Output of a DFT surrogate (not first-principles results).

According to ML-r2SCAN meta-GGA, Li2CaHfSe4 (space group P2/m, monoclinic) has a m*_DOS (electrons) of 0.68 m_0.
According to ML-r²SCAN+rVV10, La(OH)2Br (space group P21/m) has a m*_DOS (electrons) of 3.5 m_0.
According to ML-r²SCAN+rVV10, C14H19BrO4 (space group P21) has a m*_DOS (electrons) of 8.4 m_0.
According to ML-r2SCAN meta-GGA, K2ReF6 (potassium hexafluororhenate(IV)) (space group P-3m1, trigonal) has a m*_DOS (electrons) of 21.6 m_0.
At the ML-r2SCAN meta-GGA level, CuMoO4 (space group P21/c) shows a m*_DOS (electrons) of 9.0 m_0.
At the ML-r²SCAN+U level, Tl3Pa3C2O13 (space group P-62c, hexagonal) shows a m*_DOS (electrons) of 13.1 m_0.
According to ML-r2SCAN meta-GGA, BaInF6 (space group P-1, triclinic) has a m*_DOS (electrons) of 13.5 m_0.
At the ML-r2SCAN meta-GGA level, CuZnMo2O8 (space group P1, triclinic) shows a m*_DOS (electrons) of 10.8 m_0.
At the ML-r²SCAN+rVV10 level, SrY2S4 (space group Cmcm, orthorhombic) shows a m*_DOS (electrons) of 0.70 m_0.
According to ML-r²SCAN+rVV10, Cs3AlS3 (space group P21/c, monoclinic) has a m*_DOS (electrons) of 0.43 m_0.
At the ML-r²SCAN+rVV10 level, Sr3AlBAs4 (space group C2/c) shows a m*_DOS (electrons) of 1.46 m_0.
According to ML-r²SCAN+rVV10, Cs4KF5 (space group Immm, orthorhombic) has a m*_DOS (electrons) of 0.49 m_0.
At the ML-r2SCAN meta-GGA level, RbNdNb2O7 (space group P4/mmm, tetragonal) shows a m*_DOS (electrons) of 1.12 m_0.
According to ML-r²SCAN+U, SbAgNiF6 (space group C2, monoclinic) has a m*_DOS (electrons) of 3.2 m_0.
At the ML-r2SCAN meta-GGA level, ZnB6N6 (space group Cm, monoclinic) shows a m*_DOS (electrons) of 1.36 m_0.
At the ML-r²SCAN+rVV10 level, Rb2PuCl4F2 (space group C2/m) shows a m*_DOS (electrons) of 17.4 m_0.
At the ML-r²SCAN+rVV10 level, Ba3InTe4Br (space group I4/mcm, tetragonal) shows a m*_DOS (electrons) of 0.59 m_0.
At the ML-r²SCAN+U+rVV10 level, RbNiI3 (space group P63/mmc) shows a m*_DOS (electrons) of 7.7 m_0.
According to ML-r2SCAN meta-GGA, Fr2YbLiF6 (space group Fm-3m, cubic) has a m*_DOS (electrons) of 19.8 m_0.
According to ML-r²SCAN+rVV10, As10H8Br4CdN2 (space group P21/c) has a m*_DOS (electrons) of 1.67 m_0.
At the ML-r²SCAN+rVV10 level, CoOF4 (space group P212121, orthorhombic) shows a m*_DOS (electrons) of 17.8 m_0.
At the ML-r²SCAN+U level, LaBiNi2O6 (space group R3, rhombohedral) shows a m*_DOS (electrons) of 0.48 m_0.
At the ML-r²SCAN+U level, Ba2ScMoO6 (space group I4/mmm, tetragonal) shows a m*_DOS (electrons) of 1.53 m_0.
At the ML-r²SCAN+rVV10 level, Cs2KAlSb2 (space group Ibam, orthorhombic) shows a m*_DOS (electrons) of 0.68 m_0.